Learned estimates of DFT results (not first-principles results).

## Au(111) bonded to Si-terminated Mo3Si(110)
ML-r²SCAN+rVV10 results
remark: this method failed a lab check
work of separation: 2.57 J/m²

## AgMg(110) on TiO2(110) (brookite structure)
ML-r²SCAN+rVV10 results
remark: this method failed a lab check
work of separation: 1.33 J/m²

## Sb(0001) bonded to C-terminated Ti3AlC(111)
ML-r²SCAN+rVV10 results
remark: this method failed a lab check
work of separation: 1.42 J/m²

## Zr(0001) bonded to WO3(010)
ML-r²SCAN+rVV10 results
remark: this method failed a lab check
work of separation: 3.77 J/m²

## Bi(0001) bonded to B-terminated Mo2B(001)
ML-r²SCAN+rVV10 results
remark: this method failed a lab check
work of separation: 1.14 J/m²

## W(110) bonded to RuB2(110)
ML-r²SCAN+rVV10 results
remark: this method failed a lab check
work of separation: 5.14 J/m²

## Pt(111) on Ti-ended Ti2AlN(0001) (211 MAX structure)
ML-r²SCAN+rVV10 results
remark: this method failed a lab check
work of separation: 6.29 J/m²

## NiAl(110) bonded to β-gallia-structured Ga2O3(010)
ML-r²SCAN+rVV10 results
remark: this method failed a lab check
work of separation: 2.10 J/m²

## Na(110) bonded to MgTiO3(10−14)
ML-r²SCAN+rVV10 results
remark: this method failed a lab check
work of separation: 0.70 J/m²

## AgMg(110) bonded to N-terminated tungsten carbide-structured TaN(0001)
ML-r²SCAN+rVV10 results
remark: this method failed a lab check
work of separation: 3.12 J/m²

## CuAu(101) bonded to ThO2(111)
ML-r²SCAN+rVV10 results
remark: this method failed a lab check
work of separation: 0.89 J/m²

## Co(0001) bonded to YOF(0001)
ML-r²SCAN+rVV10 results
remark: this method failed a lab check
work of separation: 0.50 J/m²